ML estimates for known or invented materials (not calculations):

ML-r2SCAN run on potassium auride oxide [Pm3̄m], (110) slab, from the bulk band edges finished: ionization potential = 2.07 eV
ML-r²SCAN+rVV10 run on Sb₂AsS₂ [C2/m], (100) slab, from the bulk band edges finished: ionization potential = 4.64 eV
ML-r²SCAN+rVV10 run on CdSiP2 [I-42d], (211) surface, from the bulk band edges finished: ionization potential = 5.64 eV
ML-r²SCAN+U run on Ca₂MnSbO₆ [P2₁/m], (100) slab, from the bulk band edges finished: ionization potential = 4.71 eV
ML-HSE06 run on Sr2CrRuO6 [Cmc21], (100) surface, from the bulk band edges finished: ionization potential = 5.79 eV
ML-r²SCAN+U run on FeVSeO₇ [P1̄], (110) slab, from the bulk band edges finished: ionization potential = 8.51 eV
ML-r²SCAN+rVV10 run on Na(H₃PO₄)(HSO₄) [P2₁], (001) slab, from the bulk band edges finished: ionization potential = 7.95 eV
ML-r²SCAN+rVV10 run on CsY₂AsTe₂ [P3̄m1], (0001) slab, from the bulk band edges finished: ionization potential = 1.72 eV
ML-HSE06 run on rock-salt potassium fluoride, (210) slab, from the bulk band edges finished: ionization potential = 7.55 eV
ML-r²SCAN+rVV10 run on Tl₂HgSnS₄ [P2₁/c], (110) slab, from the bulk band edges finished: ionization potential = 5.13 eV
ML-HSE06 run on Ba₂RuH₆ [Fm3̄m], (110) slab, from the bulk band edges finished: ionization potential = 4.61 eV
ML-r2SCAN run on FrRb₂Ga₉ [I4̄m2], (110) slab, from the bulk band edges finished: ionization potential = 2.93 eV
ML-r2SCAN run on ZnTa2O6 [C2/c], (110) surface, from the bulk band edges finished: ionization potential = 8.02 eV
ML-HSE06 run on Si₁₅BC₁₆ [Cm], (010) slab, from the bulk band edges finished: ionization potential = 5.92 eV
ML-HSE06 run on BeGaCuSi3N6 [P21], (101) surface, from the bulk band edges finished: ionization potential = 6.19 eV
ML-HSE06 run on K₁₄Ra₇Sn₇Sb₂Te₃₁ [I4̄2m], (001) slab, from the bulk band edges finished: ionization potential = 4.96 eV
ML-r2SCAN run on yttrium orthotantalate [C2/c], (010) slab, from the bulk band edges finished: ionization potential = 7.89 eV
ML-HSE06 run on spinel La₂CdSe₄, (111) slab, from the bulk band edges finished: ionization potential = 5.03 eV
ML-r2SCAN run on Cd4TeSe3 [I-42m], (101) surface, from the bulk band edges finished: ionization potential = 5.95 eV
ML-HSE06 run on Ti₂As₂O₇ [C2/m], (110) slab, from the bulk band edges finished: ionization potential = 7.42 eV
ML-r2SCAN run on BeSi₂As₂ [I4̄m2], (101) slab, from the bulk band edges finished: ionization potential = 4.94 eV
ML-HSE06 run on Sr₂SeS [R3̄m], (101̄7) slab, from the bulk band edges finished: ionization potential = 5.21 eV
ML-HSE06 run on SrGa₄O₇ [C2/c], (110) slab, from the bulk band edges finished: ionization potential = 7.23 eV
ML-HSE06 run on CdY₂Te₂Se₂ [P2/m], (111) slab, from the bulk band edges finished: ionization potential = 5.53 eV
ML-r2SCAN run on BaCa₃Pt₂O₈ [P3̄m1], (011̄2) slab, from the bulk band edges finished: ionization potential = 4.24 eV
ML-r²SCAN+U run on CaCr₂(P₂O₇)₂ [P1̄], (001) slab, from the bulk band edges finished: ionization potential = 7.17 eV
ML-r2SCAN run on KNp(SO₄)₂ [P1̄], (001) slab, from the bulk band edges finished: ionization potential = 4.88 eV
ML-HSE06 run on Sr2PtH6 [I4/mmm], (103) surface, from the bulk band edges finished: ionization potential = 5.17 eV
ML-r²SCAN+U+rVV10 run on VO(BiO₄) [P4/n], (001) slab, from the bulk band edges finished: ionization potential = 8.67 eV
ML-HSE06 run on K₂SiHgSb₁₂Te₅S₁₇ [P2₁], (101̄) slab, from the bulk band edges finished: ionization potential = 5.41 eV
ML-r2SCAN run on Cs₂NaScF₆ [I4/m], (112) slab, from the bulk band edges finished: ionization potential = 8.61 eV
ML-r2SCAN run on RaSnO₃ [Pm3̄m], (210) slab, from the bulk band edges finished: ionization potential = 5.11 eV